A fitted model's guesses for materials that may not exist.

formula & functional & remark & hole barrier from the first layer into the second [eV] \\
\hline
LaAl0.75Lu0.25O3/YBiO3 on BaTiO3(001) & an ML model of a dielectric-dependent hybrid+SOC & this method failed a lab check & -0.90 \\